CuNaSe3 (R-3), Mg_Cu center; ML-r2SCAN+rVV10 with HSE06 band edges (remark: further charges may be stable); (1+/0) defect level above the top of the valence band: 0.94 eV
Li4SiO4 (Cmcm), V_O center; ML-DD-RSH-CAM (remark: further charges may be stable); (1+/0) defect level above the top of the valence band: 5.12 eV
In8As7P (F-43m), H_i center; ML-r2SCAN+rVV10 with HSE06 band edges (remark: further charges may be stable); (1+/0) defect level above the top of the valence band: 0.51 eV
KTP-type RbSnO(AsO4), O_Sn center; ML-r2SCAN with HSE06 band edges (remark: further charges may be stable); (1+/0) defect level above the top of the valence band: 1.45 eV
Mg3SeS2 (Immm), V on Mg's site; ML-r2SCAN with HSE06 band edges (remark: further charges may be stable); (1+/0) defect level above the top of the valence band: 1.22 eV
Cu2HgSiTe4 (I-42m), As_Si center; ML-HSE06 (remark: further charges may be stable); (1+/0) defect level above the top of the valence band: 0.46 eV
Zn5SeO4 (I-4m2), O_Zn center; ML-HSE06 (remark: further charges may be stable); (1+/0) defect level above the top of the valence band: 0.53 eV
ScTaO4 (P2/c), Pt_Ta center; ML-HSE06 (remark: further charges may be stable); (1+/0) defect level above the top of the valence band: 1.06 eV